MgZr3N4 in I4/mmm / ML-r²SCAN / plasma frequency 5.8 eV